Formula, Symmetry, Functional, Resistivity times mean free path [×10⁻¹⁶ Ω m²]
rhombohedral Y3HgTi3S8, R-3m, ML-r²SCAN, 38.7
orthorhombic La2Sc2Ti5Al8Tl, Imm2, ML-r²SCAN, 40.3
tetragonal CaY2Mg, P4mm, ML-r²SCAN, 28.7
tetragonal BaAgScSn2, I-4m2, ML-r²SCAN, 49.5